{"compound": "FeB4/α-Ga2O3 (11-20) interface", "method": "ML-r²SCAN", "interfacial energy γ [J m⁻²]": 0.4}
{"compound": "ScCr2Zn", "space_group": "#1", "system": "migration of the Cr vacancy, path: the easiest", "method": "ML-r2SCAN on a learned potential's paths", "migration energy [eV]": 1.0}
{"compound": "Zn/Sn-doped In2O3 glass (9 cation % Zn and 5 cation % Sn)", "method": "ML-r2SCAN+rVV10", "remark": "a learned potential made the glass", "Young's modulus [GPa]": 109}
{"compound": "interface of InGaAs (87.5% In) with AlGaSb (25% Al) on Al0.8125Ga0.1875Sb(001)", "method": "ML-HSE06 + SOC", "remark": "this method failed a lab check", "barrier height for electrons going from the first layer to the second layer [eV]": 1.1}
{"compound": "Mg2SiSe4", "space_group": "Pnma", "system": "Al on Mg's site", "method": "ML-r2SCAN with HSE06 band edges", "remark": "further charges may be stable", "(+/0) defect level above the top of the valence band [eV]": 2.5}
{"compound": "TlAg3Se2", "space_group": "C2/m", "method": "ML-r²SCAN", "ε_∞ (r2SCAN)": 12}
{"compound": "Sc3NiSi3", "space_group": "#75", "method": "ML-r2SCAN+rVV10", "bulk modulus K [GPa]": 117}
{"compound": "TaMoN (001) on top of Ca2AsI (0001)", "method": "ML-r2SCAN+rVV10 with HSE06 band edges", "remark": "this method failed a lab check", "Schottky barrier height for electrons [eV]": 0.4}
{"compound": "SiAg4Sb4C3O20", "space_group": "#1", "method": "ML-HSE", "estimated energy gap [eV]": 2.3}
{"compound": "LiPd6Pb", "space_group": "#194", "method": "ML-r²SCAN", "shear modulus G [GPa]": 33}
{"compound": "Pt5Ga3 on β-Ga2O3(001)", "method": "ML-r²SCAN", "interfacial energy γ [J m⁻²]": 1.2}
{"compound": "PCl5 (phosphorus(V) chloride)", "space_group": "#12", "method": "ML-r2SCAN+rVV10", "hole effective mass [m0]": 4}
{"compound": "CeThO4", "space_group": "C2/c", "system": "(10-1) surface", "method": "an ML model of the study of adsorption in HSE06 (starting from r2SCAN+rVV10's structures)", "DFT-HSE06 adsorption energy of atomic oxygen [eV]": 3.3}
{"compound": "Ru (10-10)/1L-WSi2N4 junction", "method": "ML-r2SCAN+rVV10 with HSE06 band edges", "remark": "this method failed a lab check", "Schottky barrier height for electrons [eV]": 0.6}
{"compound": "Zn(SO3)2·2H2O", "space_group": "#14", "method": "ML-r2SCAN and r2SCAN+rVV10", "low-frequency dielectric constant": 5.8}
{"compound": "Fe-doped Ag at 650 K", "method": "ML-r²SCAN", "free energy change per solute atom on segregation from the bulk to grain boundaries [eV]": -0.1}